Machine-learned estimates follow: all values approximate what the named method would give, and none is a calculation or measurement. Some random noise has been added.

Going by surrogate r²SCAN, the relaxed work of adhesion for the Mo(110)/rock salt-structured LiF(001) junction incorporating 7.9 nitrogen atoms per square nanometre (remark: not checked against measurements) should be about 0.02 J/m2.
The surrogate r2SCAN+rVV10 number for the relaxed adhesion energy (work per area to split the interface, minimized over which surface keeps the impurity) of the interface between Sb(0001) and C-terminated ζ-Fe2N-structured W2C(110) containing oxygen at 1/2 monolayer coverage (remark: this method has passed no lab check, and failed one on pairs that react) is about 0.9 J/m2.
For W(110)/B-type pentoxide-structured Nb2O5(111) with a sheet density of 9.9e14 carbon atoms per cm² between film and substrate (remark: this method failed a lab check: a work of adhesion's change between two substrates), the surrogate r2SCAN+rVV10 work of separation after relaxation is about 0.6 J/m2.
According to surrogate r2SCAN+rVV10, the relaxed separation energy per unit area for Ir(111) deposited over an amount of chromium equivalent to 0.46 ML on ZrO2(001) (baddeleyite type) (remark: this method failed a lab check: a work of adhesion's change between two substrates) equals 2.4 J/m2.
Using surrogate r²SCAN, we find that the best-site segregation energy (interface minus semiconductor interior) for boron at a site normally held by Si located at the Si(001)/Li (bcc) boundary (remark: an idealized interface) is -1.0 eV.
Checked the surrogate r²SCAN solute segregation energy (energy with the dopant at its preferred interface site less that with it in the semiconductor) for titanium at an interstitial site at the Si(111) face beneath a layer of ScPt (remark: an idealized interface) and got -1.4 eV.
Surrogate r²SCAN relaxed work of separation (impurity left on the energetically preferred surface) for a film of TiN(001) on rock salt-structured NaCl(001) with a sheet density of 1.2e15 sulfur atoms per cm² at the interface (remark: not checked against measurements): 0.0 J/m2.
The work of separation for W(110)/rutile-structured IrO2(100) with oxygen at an areal density of 11.8 nm^-2 between film and substrate (remark: this method has passed no lab check, and failed one on pairs that react), according to surrogate r2SCAN+rVV10, is 0.8 J/m2.
Surrogate HSE06 E_bind (neutral pair from neutral constituents, energy released on pairing) for a pair made of Zr on the Si site and F on the Si site in zinc-blende Si0.5Ge0.5 (an ordered alloy): 1.9 eV.
Q: What is the surrogate r²SCAN minimum segregation energy (interface minus semiconductor interior, at the most favourable site) for aluminum on a host lattice site at the Yb3Ge5/Si(111) interface (remark: an idealized interface)? A: -0.9 eV.
Surrogate r²SCAN puts the relaxed separation energy per unit area for the Nb(110)/anti-CdI2-structured Ta2C(01-11) boundary decorated with 3.4 atoms of sulfur per square nanometre (remark: not checked against measurements) at 2.0 J/m2.
